# Approximate values from a learned model for known or invented materials (not simulated directly)

Calculations on bilayer AsTe2 with ML-r2SCAN+rVV10 (remark: this method failed a lab check) yield an ideal work of separation of 0.36 J m-2.

With ML-HSE06+SOC, we obtain for InAs/AlP on In0.0625Al0.9375Sb(001) (remark: this method failed a lab check) an electron barrier from InAs into AlP of 0.5 eV.

With ML-r2SCAN with hybrid band edges, we obtain for the a-B₀.₅La₀.₅O₀.₉₁N₀.₃₉/1L-WS₂ interface (remark: a learned potential made the glass; this method failed a lab check) a conduction band offset (barrier for electrons) of 2.9 eV.

Calculations on a neutral vacant Zn site in LaZn₇ (#71) (Zn-rich) with ML-r2SCAN yield an E_form of 0.8 eV.

Calculations on amorphous Ge₆₇Sb₈Se₁₆Te₉ with ML-r2SCAN+rVV10 (remark: a learned potential made the glass) yield a Young's modulus of elasticity of 50 GPa.

Calculations on Sc₂HfSi₂ (#127) with ML-r2SCAN yield a compression modulus of 111 GPa.

With ML-r2SCAN and r2SCAN+rVV10, we obtain for Mg₂ZnTe₂O (#2) a total (electronic + ionic) dielectric constant of 10.

With ML-r2SCAN, we obtain for the titanium nitride/cadmium selenide (101̄0) interface an interfacial energy of 1.3 J m-2.

With ML-HSE06, we obtain for Zn2HgF6 (R3) an ε∞ of 2.5.

Calculations on Ba₂GaNbO₆ (#225) with ML-r2SCAN yield an ε∞ of 4.7.

Calculations on amorphous In₂₈Ge₁₆Te₅₆ with ML-r2SCAN+rVV10 (remark: a learned potential made the glass) yield a mass density of 5.7 g/cm^3.

Calculations on AgInTeS (Cc) with ML-HSE06 yield a predicted Eg of 1.2 eV.